Output of a DFT surrogate (not calculations).

At the ML-r2SCAN+rVV10 level, ZrP3N6Cl (P-1) (at 300 K) shows a heat capacity weighted anharmonic linewidth percent of frequency of 1.04.
At the ML-r2SCAN+U level, Mo2V5O12 (Pmn21) (at 300 kelvin) shows a heat capacity weighted anharmonic linewidth percent of frequency of 1.22.
According to ML-r²SCAN, germanium tetrafluoride (GeF4) (C2/c) (at 300 kelvin) has a heat capacity weighted anharmonic linewidth percent of frequency of 5.58.
According to ML-r2SCAN+rVV10, YCsS2 (R-3m) (at 300 kelvin) has a heat capacity weighted anharmonic linewidth percent of frequency of 1.57.
At the ML-r²SCAN level, HfCu2O3 (P-1) (at 300 kelvin) shows a heat capacity weighted anharmonic linewidth percent of frequency of 3.53.
According to ML-r2SCAN+U, Nb2MnCa2O8 (C2/c) (at 300 kelvin) has a heat capacity weighted anharmonic linewidth percent of frequency of 3.19.
At the ML-r²SCAN level, SrSnN2 (Pna21) (at 300 K) shows a heat capacity weighted anharmonic linewidth percent of frequency of 1.45.
According to ML-r²SCAN, AgCr6Ho3GeS9O7 (P21/c) (at 300 kelvin) has a heat capacity weighted anharmonic linewidth percent of frequency of 2.36.
At the ML-r²SCAN level, Cu2Bi2O5 (Pnma) (at 300 kelvin) shows a heat capacity weighted anharmonic linewidth percent of frequency of 3.05.
According to ML-r2SCAN+rVV10, YNdCsFrS4 (P-1) (at 300 kelvin) has a heat capacity weighted anharmonic linewidth percent of frequency of 2.27.
At the ML-r2SCAN+U level, Ca2Mn3O8 (C2/m) (at 300 K) shows a heat capacity weighted anharmonic linewidth percent of frequency of 0.92.
At the ML-r²SCAN level, ZnMg5N4 (Pmmn) (at 300 kelvin) shows a heat capacity weighted anharmonic linewidth percent of frequency of 2.39.
According to ML-r²SCAN, MgS2 (Pnnm) (at 300 kelvin) has a heat capacity weighted anharmonic linewidth percent of frequency of 1.19.
At the ML-r2SCAN+rVV10 level, TiSc2Cs2Se6 (C2/m) (at 300 kelvin) shows a heat capacity weighted anharmonic linewidth percent of frequency of 3.18.
According to ML-r²SCAN, Li2CrTi2S6 (C2/m) (at 300 K) has a heat capacity weighted anharmonic linewidth percent of frequency of 4.56.
At the ML-r²SCAN level, Ag3BS3 (Pnma) (at 300 K) shows a heat capacity weighted anharmonic linewidth percent of frequency of 7.90.